# A fitted model's guesses for materials that may not exist (not calculations)

Ba₃CdNb₂O₉ (barium cadmium niobate) [No. 164] by ML-r²SCAN+U => vibrational Helmholtz energy A_vib at 200 K 35.5 meV atom⁻¹
Al1 Ir2 O13 Sc4 Sn2 [No. 166] by ML-r2SCAN => vibrational Helmholtz energy A_vib at 200 K 57.7 meV atom⁻¹
Au8Ge7P9 [Pc] by ML-r2SCAN => vibrational Helmholtz energy A_vib at 200 K 6.6 meV atom⁻¹
InSeF5 [C2/c] by ML-r²SCAN+U => vibrational Helmholtz energy A_vib at 200 K 27.4 meV atom⁻¹